Crystal  Space group  Theory  Speed of sound (transverse waves) [km/s]
Sc2HfAl3  Imma  ML-r2SCAN  3.4
Ni3Pd3Hf2  Pmmm  ML-r2SCAN  2.7
ThOs2P2  P4/nmm  ML-r2SCAN  2.8
Zr4PdMg  P4/mmm  ML-r2SCAN  2.4